Estimated by a model fitted to DFT

Calculations on the Ta interstitial in the 0 charge state in zinc-blende ZnS with surrogate r2SCAN yield a migration barrier of 0.99 eV.
Calculations on interstitial F next to interstitial Li in wurtzite ZnO with surrogate HSE06 (remark: shallow levels aren't counted) yield a +1/0 thermodynamic level below the CBM of 2.38 eV.
With ML-estimated HSE06, we obtain for Al on C's site next to Ti on C's site in zinc-blende SiC a binding energy when E_F lies at mid-gap of 0.73 eV.
Calculations on La on the Hf sublattice paired with one Fe atom in place of a host Hf atom at nearest-neighbour distance in baddeleyite-type HfO2 with surrogate HSE06 yield an association energy for Fe_Hf(+1) + La_Hf(-1) → Fe_Hf–La_Hf(0) of 0.84 eV.
With estimated r2SCAN, we obtain for Cr on interstitial sites [+1] in rutile SnO2 a kinetic barrier to long-range diffusion of 0.41 eV.
Calculations on a Li_Ge substitution next to Sb on the Ge site in rutile GeO2 with estimated HSE06 yield a binding energy (positive if they attract) (Li_Ge(-1) + Sb_Ge(+1) → Li_Ge–Sb_Ge(0)) of 0.77 eV.
With surrogate HSE06, we obtain for Fe on the Ga sublattice immediately neighbouring W substituting for Zn in InGaZnO4 (space group P2/m) (an ordered alloy) a binding energy associated with Fe_Ga(0) + W_Zn(+3) → Fe_Ga–W_Zn(+3) of 0.28 eV.
Calculations on one N atom in place of a host O atom directly beside the K_Ga substitutional defect in beta-Ga2O3 (space group C2/m) with surrogate HSE06 (remark: shallow levels aren't counted) yield a thermodynamic charge transition level (0/-1) from the valence band of 2.42 eV.
Calculations on diffusing Co interstitials in charge state +2 in Si (space group Fd-3m) (diamond-cubic) with surrogate HSE06 yield a long-range migration barrier of 0.63 eV.
With estimated HSE06, we obtain for P in place of one Te atom beside a Nb_Cd substitution in zinc-blende CdTe (space group F-43m) a binding energy (positive if they attract) (Fermi level at the valence band's top) of 0.26 eV.
Calculations on the +2 state of Pt on interstitial sites in ZrO2 (space group P42/nmc) (tetragonal) with ML-r2SCAN yield a migration barrier of 2.23 eV.
Calculations on an Y atom occupying a Zn site next to a Ni interstitial in zinc-blende ZnSe with ML-estimated HSE06 yield a binding energy when E_F lies at the conduction band's bottom of 0.12 eV.
With ML-HSE06, we obtain for the Sn_In-Co_i pair in cubic In2O3 an energy lowering upon pairing, Sn_In(+1) + Co_i(+1) → Sn_In–Co_i(+2) of -0.43 eV.
Calculations on the 1NN complex of the Ni_i defect with C at a site normally held by Ga in zinc-blende GaP with ML-HSE06 yield a binding energy (positive if they attract) (C_Ga(-1) + Ni_i(0) → C_Ga–Ni_i(-1)) of 0.97 eV.
Calculations on a C atom occupying a N site paired with Mn substituting for Al in wurtzite AlN (space group P63mc) with surrogate HSE06 (remark: shallow levels aren't counted) yield a transition level for 0/-1 relative to the VBM of 2.3 eV.
Calculations on N on O's site next to interstitial Be in α-Al2O3 with estimated HSE06 yield a binding energy (attraction positive) for N_O(+1) + Be_i(+2) → N_O–Be_i(+3) of -0.45 eV.
Calculations on the Mg_Hf-Mn_Hf pair in HfZrO4 (space group Pc) (an ordered alloy) with ML-predicted HSE06 yield a binding energy with pair and constituents neutral of 0.77 eV.
Calculations on C(i), q = -2 in Si2N2O (orthorhombic) with ML-estimated HSE06 yield a migration energy of 2.19 eV.
Calculations on C on the N sublattice as a nearest neighbour of a single Be atom replacing Si in β-Si3N4 with surrogate HSE06 (remark: shallow levels aren't counted) yield a transition level below conduction band (+3/+2) of 5.31 eV.
Calculations on an extra, interstitial Li atom beside a Be_La substitution in rhombohedral LaAlO3 (space group R-3c) with ML-HSE06 (remark: shallow levels aren't counted) yield a +2/+1 thermodynamic level below the CBM of 4.9 eV.
With ML-estimated HSE06, we obtain for migration of interstitial copper in WSe2 (space group P63/mmc) (bulk 2H, charge 0) an activation energy for migration of 0.71 eV.
With estimated HSE06, we obtain for the Be_Y-F_O complex in bixbyite Y2O3 an energy lowering upon pairing, Be_Y(-1) + F_O(-1) → Be_Y–F_O(-2) of 0.46 eV.
Calculations on Br in interstitial configuration, q = +3 in SiO2 (space group P3221) (α-quartz) with ML-HSE06 yield an energy barrier for diffusion (excluding formation) of 0.79 eV.
Calculations on a complex of Zr substituting for B and a single P atom replacing B at nearest-neighbour separation in zinc-blende BN with estimated HSE06 yield a binding energy (positive if they attract) (between neutral defects) of 1.46 eV.
Calculations on a single As atom replacing Ga and the I_N substitutional defect on neighbouring sites in wurtzite GaN with surrogate HSE06 yield a binding energy (positive if they attract) (As_Ga(0) + I_N(0) → As_Ga–I_N(0)) of 1.02 eV.
With ML-predicted HSE06, we obtain for substitutional yttrium on the hafnium sublattice paired with a missing hafnium atom in HfSiO4 (space group I41/amd) (remark: shallow levels aren't counted) a transition level above valence band (-3/-5) of 2.51 eV.
With ML-predicted HSE06, we obtain for Fe on the In sublattice directly beside La substituting for In in zinc-blende InP a binding energy (positive if they attract) (Fermi level at mid-gap) of 0.15 eV.
Calculations on a vacancy of Zn next to interstitial Ni in zinc-blende ZnTe with ML-estimated HSE06 yield a binding energy (positive if they attract) (v_Zn(-2) + Ni_i(+1) → v_Zn–Ni_i(-1)) of 1.13 eV.
With ML-r2SCAN, we obtain for Ge atom at an interstitial site in charge state -2 in orthorhombic YF3 an activation energy for migration of 0.96 eV.
Calculations on the V_In defect with the K_i defect as its nearest neighbour in In0.5Ga0.5As, with In and Ga in alternate (001) planes (the real alloy is mostly random) with ML-predicted HSE06 yield a binding energy (positive if they attract) (v_In(-2) + K_i(+1) + e⁻ → v_In–K_i(-2)) of 1.08 eV.
Calculations on the interstitial Co atom in the +1 charge state in cuprite Cu2O with ML-r2SCAN yield a diffusion barrier of 0.71 eV.
Calculations on Se on S's site next to interstitial Co in 2H-MoS2 with ML-estimated HSE06 yield a complex binding energy, Se_S(0) + Co_i(0) → Se_S–Co_i(0) of -0.07 eV.